Estimates, from a fitted model

# ML-estimated bulk modulus [GPa]
Ga₂O₂Se, 64
Be3Al2Ge6O18, 150
Ta-Co compound TaCo (space group Pm3̄m), 230
scandium oxide Sc₆O₅, 160
Mg₃As₀.₉₉₅Bi₀.₆₉₆₅Sr₀.₂₉₈₅Te₀.₀₁, 46
VIO₂, 39
YPdMg, 72
TaCa2, 34